xenon(100) [Fm$\bar{3}$m] on a cuprous oxide (110) [Pn$\bar{3}$m] substrate
functional: ML-r2SCAN+rVV10
remark: this method failed a lab check
W$_{sep}$: 0.3 J m⁻²

Tl(0001) on CaTiO3(001) (orthorhombic perovskite structure)
functional: ML-r2SCAN+rVV10
remark: this method failed a lab check
W$_{sep}$: 0.5 J m⁻²